Machine-learning estimates, not calculations

| Formula | System | Method | Remark | CBM-referenced depth of ε(+3/+1) [eV] |
|---|---|---|---|---|
| 4H-SiC | O_C-Sb_C complex | surrogate HSE06 | shallow levels aren't counted | 1.86 |